Estimated by a model fitted to DFT

surrogate r2SCAN gives Ti(i), q = +3 in HfO2 (P21/c) (monoclinic) a kinetic barrier to long-range diffusion of 2.66 eV.